Approximate values from a learned model for possibly hypothetical materials (not calculations).

## monoclinic Pt$_{5}$Se$_{4}$(001) covered by tetragonal Hf$_{3}$Ge(100)
ML-r²SCAN+rVV10 results
contact potential V$_{c}$: -1.7 eV

## Ca3 Ga2 O18 Si6 (P2$_{1}$/c)
ML-r2SCAN results
modulus of elasticity in tension: 128 GPa

## Cs2InFeI6 (R3m)
ML-r2SCAN results
largest local moment: 3.7 μB

## As2 Mg1 Si1 (I$\bar{4}$2d)
ML-r2SCAN results
electron effective mass along c: 0.4 m_e

## tetragonal CdZnTe$_{2}$(100) [zincblende (110)]/cubic Sc$_{2}$O$_{3}$(100) heterojunction
ML-r²SCAN+rVV10 with HSE06 band edges results
conduction band discontinuity ΔE$_{c}$ (positive if higher in CdZnTe$_{2}$): -1.6 eV

## F1 Lu1 O1 (R$\bar{3}$m), at 300 K
ML-r2SCAN results
frequency below which phonons contribute 50% of κ$_{L}$: 67 cm⁻¹

## B1 Dy1 Te3 (Pna2$_{1}$)
ML-r2SCAN results
maximum squared thickness-shear coupling factor: 1 %

## Cr1 Fe3 Pd6 Si4 Y3 (Pm)
ML-r2SCAN results
interband ε$_{2}$ at 2 eV: 19

## As5 Ba1 Sr2 (P6$_{3}$/mmc)
ML-r2SCAN results
stiffness coefficient c$_{11}$: 72 GPa

## ordered Zr$_{1.5}$Hf$_{0.5}$Sn (P$\bar{1}$)
ML-r2SCAN results
interband ε$_{2}$ at 1 eV: 32

## K1 Pt3 S2 (C2/m)
ML-r2SCAN results
stiffness coefficient c$_{33}$: 110 GPa

## Cs2TlBiSe3 (P213)
ML-r²SCAN and r²SCAN+rVV10 results
high-frequency polarizability α$_{∞}$: 39 Å³ per formula unit